Surrogate-model predictions

Fm-3m Ir(100) on P63/mmc ScTe(10-11); estimated r2SCAN+rVV10; work of interfacial separation: 4.1 J/m^2